Estimated by a model fitted to DFT

With ML-estimated r2SCAN+rVV10, we obtain for Ir(111) on Ta2Si(112) (CuAl2 structure) (remark: this method has passed no lab check, and failed one on pairs that react) a work of separation (WoS) of 5.1 J/m².
With ML-estimated r2SCAN+rVV10, we obtain for C2/m TaSb2(001) on P63/mmc TlInS2(0001) (remark: this method failed a lab check: work of separation) a work of interfacial separation of 0.8 J/m².
With ML-estimated r2SCAN+rVV10, we obtain for TiSb$_{2}$ (112) on a LaRu$_{2}$ (111) substrate a work of interfacial separation of 2.8 J/m².
Calculations on a Ce (001)/Ca-terminated CaZrO$_{3}$ (010) (orthorhombic perovskite structure) stack with ML-estimated r2SCAN+rVV10 (remark: this method failed a lab check: a work of adhesion's change between two substrates) yield a work of separation (WoS) of 1.4 J/m².
With ML-estimated r2SCAN+rVV10, we obtain for V$_{2}$C (110) on a Sr$_{3}$BiN (110) substrate (remark: this method failed a lab check: work of separation) a work of interfacial separation of 2.7 J/m².
With ML-estimated r2SCAN+rVV10, we obtain for Ti$_{2}$InN (0001) on a FePt (101) substrate a work of interfacial separation of 5 J/m².
With ML-estimated r2SCAN+rVV10, we obtain for YGe$_{3}$ (001) on a CaAgP (10-10) substrate (remark: this method failed a lab check: work of separation) a work of interfacial separation of 1.8 J/m².
Calculations on V$_{5}$Si$_{3}$ (100) on a Ti$_{5}$Si$_{4}$ (001) substrate with ML-estimated r2SCAN+rVV10 yield a work of interfacial separation of 4.6 J/m².
With ML-estimated r2SCAN+rVV10, we obtain for Co$_{2}$B (110) on an InP (110) substrate (remark: this method failed a lab check: work of separation) a work of interfacial separation of 3.1 J/m².
With ML-estimated r2SCAN+rVV10, we obtain for Pm-3m MgAu(100) on Fm-3m Rb2Te(111) (remark: this method failed a lab check: work of separation) a work of interfacial separation of 0.5 J/m².
Calculations on Pt (111) on a TiTc (100) substrate with ML-estimated r2SCAN+rVV10 yield a work of interfacial separation of 5.3 J/m².
Calculations on HgPo (100) on an AlF$_{3}$ (01-12) substrate with ML-estimated r2SCAN+rVV10 (remark: this method failed a lab check: work of separation) yield a work of interfacial separation of 0.4 J/m².